Estimated by a model fitted to DFT

formula; system; method; remark; charge-state transition level (2-/3-) referenced to the VBM [eV]
baddeleyite-type hafnium oxide; Ba_Hf–Cd_Hf center; ML-estimated DFT-HSE06; shallow levels aren't counted; 2.43